# ML estimates (not calculations)

## CaSrSi (Pnma), at 300 K
ML-r2SCAN meta-GGA results
lattice thermal conductivity κl in the absence of isotopic disorder: 2.45 W/m·K

## non-crystalline Al0.55La0.31Si0.14O0.212N0.905
ML-r2SCAN meta-GGA results
remark: a learned potential made the glass
static relative permittivity: 16.6

## interface between AuIn2 and Ge(110)
ML-r2SCAN meta-GGA results
interfacial energy γ: 0.75 J m⁻²

## Sn(101) (I41/amd)/RhSi(100) (P213) interface
ML-r2SCAN+rVV10 results
remark: this method failed a lab check
W_sep: 1.73 J m⁻²

## Au6CaGa2La (#38)
ML-r2SCAN meta-GGA results
bulk modulus B0: 92 GPa

## Pd in Rh at 500 K
ML-r2SCAN meta-GGA results
intergranular segregation free energy: -0.24 eV

## amorphous SiO2–HfO2 dielectric stack incorporating a layer of Dy–Ac–O with cation fractions of 75% Dy and 25% Ac
ML-r2SCAN meta-GGA results
remark: a learned potential made the glass; this method failed a lab check; the HfO2 is largely crystalline
change in threshold voltage: -0.445 V

## Zr2TiN3 (Pnma), (203) surface
ML-r2SCAN meta-GGA results
WF: 2.26 eV

## FMgSbSr (#129), Ga substituting for Mg (GaMg)
ML-r2SCAN with HSE06 band edges results
remark: further charges may be stable
acceptor ionization energy (0/−1): 1.24 eV

## WSe2(0001) (P63/mmc)/GaP(110) (F-43m) interface
ML-r2SCAN+rVV10 results
remark: this method failed a lab check
W_sep: 0.26 J m⁻²

## BiCsMgTe3 (#36), (130) face
ML-r2SCAN+rVV10 results
surface energy per unit area: 0.33 J m⁻²

## In0.75Ga0.25As0.375P0.625/GaAs1−xSbx (x = 0.25) heterojunction on a (001) InP substrate
ML-HSE06 + SOC results
remark: this method failed a lab check
conduction-band offset (GaAs0.75Sb0.25 minus In0.75Ga0.25As0.375P0.625): 0.07 eV